Dy2Zn3Al5 in C2/c / ML-r2SCAN meta-GGA / Debye sound velocity vD 3.4 km s⁻¹